{"compound": "CIn8Se3Te4", "space_group": "R-3m", "method": "ML-DFT-r2SCAN", "interband ε2 (2 eV)": 12.2}
{"compound": "MnNiGe", "space_group": "Pmmm", "method": "ML-DFT-r2SCAN", "colour CIELAB (L*)": 77.1}